Machine-learning estimates, not calculations

1. wurtzite ZnO, extra Li atom between lattice sites as a nearest neighbour of Sn at a site normally held by Zn: ML-estimated HSE06 binding energy of the +1 complex 0.06 eV
2. hexagonal GeO2, single Ga atom replacing Ge with substitutional Ga on the O site as its nearest neighbour: surrogate HSE06 (remark: shallow levels aren't counted) ε(+2/0) above the valence band maximum 3.04 eV
3. monoclinic ZrO2, Ni on the Zr site beside Li at a Zr site: ML-predicted HSE06 fixed-charge binding energy for Li_Zr(-1) + Ni_Zr(0) → Li_Zr–Ni_Zr(-1) 1.05 eV
4. h-BN (P63/mmc), nearest-neighbour pair of the Na interstitial and one Ag atom in place of a host B atom: ML-HSE06 binding energy when E_F lies at the conduction band's bottom 2.53 eV
5. 4H-SiC (P63mc), P substituting for Si paired with the Ni interstitial at nearest-neighbour distance: ML-predicted HSE06 binding energy (positive if they attract) (P_Si(+1) + Ni_i(+1) → P_Si–Ni_i(+2)) -0.51 eV
6. HfZrO4 (Pc), substitutional Ga on the Zr sublattice next to a K_Hf substitution, an ordered alloy: estimated HSE06 (remark: shallow levels aren't counted) location of ε(0/-1) above the valence band edge 1.26 eV
7. α-Al2O3, Fe substituting for Al in the first coordination shell of Hf on the Al sublattice: ML-estimated HSE06 binding energy (positive if they attract) (Fe_Al(-2) + Hf_Al(-1) → Fe_Al–Hf_Al(-3)) 0.83 eV
8. diamond cubic Si (Fd-3m), extra, interstitial Si atom beside a Pd_Si substitution: ML-estimated HSE06 binding energy associated with Pd_Si(0) + Si_i(+1) → Pd_Si–Si_i(+1) 2.34 eV
9. β-Ga2O3, Li_Ga-V_Ga complex: ML-estimated HSE06 equilibrium binding energy at the conduction band's bottom -1.68 eV
10. wurtzite AlN (P63mc), complex of phosphorus at a nitrogen site and titanium in place of one aluminum atom: ML-HSE06 binding energy (positive if they attract) (Fermi level at the conduction band's bottom) 0.55 eV
11. rhombohedral LaAlO3, +2 state of interstitial Cr: ML-r2SCAN hopping barrier for long-range diffusion 1.58 eV
12. HfO2 (Pca21), nearest-neighbor pair of interstitial O and an extra, interstitial Cu atom: ML-estimated HSE06 (remark: shallow levels aren't counted) transition level above valence band (0/-1) 2.74 eV
13. α-quartz SiO2, nearest-neighbour configuration of As at a site normally held by Si and a single Cr interstitial: ML-HSE06 complex binding energy for total charge +1 2.4 eV
14. hafnon (HfSiO4), nearest-neighbor pair of substitutional iron on the silicon sublattice and copper at a hafnium site: ML-estimated HSE06 (remark: shallow levels aren't counted) transition level above valence band (0/-1) 1.38 eV
15. zinc-blende AlAs, vacancy of Al next to interstitial K: ML-estimated HSE06 fixed-charge binding energy for v_Al(-1) + K_i(+1) → v_Al–K_i(0) 0.95 eV
16. bixbyite Y2O3, beryllium atom occupying an yttrium site paired with cadmium on the yttrium site: ML-estimated HSE06 fixed-charge binding energy for Be_Y(+1) + Cd_Y(+1) → Be_Y–Cd_Y(+2) 0.99 eV
17. zinc-blende BAs, arsenic replacing a boron atom paired with a nitrogen atom occupying an arsenic site: ML-predicted HSE06 (remark: shallow levels aren't counted) +1/0 level below the conduction band minimum 0.86 eV
18. ceria (CeO2) (Fm-3m), Ga substituting for O paired with a Ti atom occupying a Ce site: estimated HSE06 complex binding energy, Ga_O(+3) + Ti_Ce(0) → Ga_O–Ti_Ce(+3) 1.69 eV
19. bixbyite In2O3, F substituting for O paired with an extra, interstitial O atom: ML-predicted HSE06 neutral binding energy 0.34 eV
20. germanium, substitutional F on the Ge site with the Sb-on-Ge substitution as its nearest neighbour: ML-estimated HSE06 complex binding energy with E_F at the valence band's top 0.45 eV
21. wurtzite GaN, Al_Ga-Fe_i complex: ML-estimated HSE06 reaction energy gain for Al_Ga(0) + Fe_i(0) → Al_Ga–Fe_i(0) 0.04 eV
22. zinc-blende GaAs (F-43m), interstitial hydrogen paired with an extra, interstitial manganese atom: estimated HSE06 stabilization energy of the pair in H_i(-1) + Mn_i(+1) → H_i–Mn_i(0) 1.38 eV
23. SiGe, ordered as zinc blende (the real alloy is random), single Sb atom replacing Ge and one Li atom in place of a host Ge atom on neighbouring sites: ML-estimated HSE06 defect-pair binding energy for Li_Ge(-1) + Sb_Ge(+1) → Li_Ge–Sb_Ge(0) 0.6 eV
24. 2H-MoS2 (P63/mmc), Re at a site normally held by Mo in the first coordination shell of Fe on the Mo sublattice: ML-predicted HSE06 (remark: shallow levels aren't counted) energy of the +1/0 transition below the conduction band bottom 0.45 eV